crystal & symmetry & theory & highest zone-centre LO frequency [cm⁻¹] \\
\hline
CaGeSe2 & Pmc21 & ML-r²SCAN+rVV10 & 273 \\
BaAlTl4O5 & Pnma & ML-r2SCAN meta-GGA & 814 \\
AgAuY2O4 & Pm & ML-r2SCAN meta-GGA & 697 \\
CdFe$_{5}$Li$_{5}$MgO$_{12}$ & #2 & ML-r²SCAN+U & 666 \\
RbBrF4 & I4/mcm & ML-r2SCAN meta-GGA & 558 \\
AlLiO$_{2}$ & #15 & ML-r2SCAN meta-GGA & 888 \\
N$_{4}$Na$_{2}$NbTa & #113 & ML-r2SCAN meta-GGA & 952 \\
BaLi7LaTa2Se11 & P1 & ML-r²SCAN+rVV10 & 394 \\
KNaO$_{3}$Ti & #63 & ML-r2SCAN meta-GGA & 869 \\
Mg$_{6}$SSe$_{2}$Te$_{3}$ & #12 & ML-r²SCAN+rVV10 & 321 \\
CaNd$_{2}$O$_{6}$Pd & #148 & ML-r2SCAN meta-GGA & 662 \\
As$_{2}$CuMn$_{2}$O$_{8}$ & #2 & ML-r²SCAN+U & 886 \\
Tm2ZnO4 & C2/m & ML-r2SCAN meta-GGA & 744 \\
GaAlSe3 & Cc & ML-r²SCAN+rVV10 & 418 \\
AsNaZn & #194 & ML-r²SCAN+rVV10 & 264 \\
La$_{3}$O$_{14}$YZr$_{4}$ & #166 & ML-r2SCAN meta-GGA & 739 \\
GaLaOS$_{2}$ & #29 & ML-r2SCAN meta-GGA & 553 \\
C4H8AgFN8 & P-1 & ML-r²SCAN+rVV10 & 3537 \\
Sr2CaSe3 & P-3m1 & ML-r²SCAN+rVV10 & 245 \\
As$_{2}$O$_{7}$SrTl$_{2}$ & #166 & ML-r2SCAN meta-GGA & 936 \\
Bi$_{2}$F$_{12}$Mg & #2 & ML-r²SCAN+rVV10 & 639 \\
TiAl2Zn2MoN6 & Pc & ML-r2SCAN meta-GGA & 852 \\
MnO$_{8}$Pb$_{2}$V$_{3}$ & #5 & ML-r²SCAN+U & 781 \\
F$_{4}$K$_{2}$MoO$_{2}$ & #14 & ML-r2SCAN meta-GGA & 1035 \\
Cl$_{2}$Co$_{3}$O$_{10}$S$_{4}$ & #12 & ML-r²SCAN+U & 1188 \\
La$_{2}$NpO$_{6}$ & #12 & ML-r2SCAN meta-GGA & 691 \\
As$_{3}$PSn$_{2}$Zn$_{2}$ & #55 & ML-r2SCAN meta-GGA & 334 \\
Ga$_{2}$Se$_{4}$Zn & #82 & ML-r²SCAN+rVV10 & 276 \\
Cr$_{2}$O$_{6}$ScV & #146 & ML-r²SCAN+U & 691 \\
AsFO$_{3}$Sn & #14 & ML-r²SCAN+rVV10 & 886 \\
CuBiZrS4 & Imma & ML-r2SCAN meta-GGA & 341 \\
I$_{3}$La & #12 & ML-r²SCAN+rVV10 & 164 \\